Surrogate-model predictions (not calculations)

- Ca3TaAs3O in Pnma: ML-r2SCAN hole effective mass along the c axis 1.44 mₑ
- Zn2GeAs4 in #62: ML-r2SCAN hole effective mass along the c axis 0.43 mₑ
- InGaTe in #166: ML-r²SCAN+rVV10 hole effective mass along the c axis 0.192 mₑ
- SrSnOSe in #36: ML-r2SCAN hole effective mass along the c axis 0.60 mₑ
- Fr2SiTe3O12 in #2: ML-r2SCAN hole effective mass along the c axis 2.59 mₑ
- BaCe2Se5 in #14: ML-r2SCAN hole effective mass along the c axis 2.90 mₑ
- BaTi8O16 in #39: ML-r²SCAN+U hole effective mass along the c axis 16.2 mₑ
- LiMgAs in #119: ML-r²SCAN+rVV10 hole effective mass along the c axis 0.45 mₑ
- K2Tl2OBr2 in #139: ML-r²SCAN+rVV10 hole effective mass along the c axis 2.37 mₑ
- Ra3W2O9 in #167: ML-r2SCAN hole effective mass along the c axis 4.5 mₑ
- Li2SrPa2O7 in I4/mmm: ML-r2SCAN hole effective mass along the c axis 2.62 mₑ
- Rb3Ba3CaPa2Nb5O23 in #2: ML-r2SCAN hole effective mass along the c axis 10.3 mₑ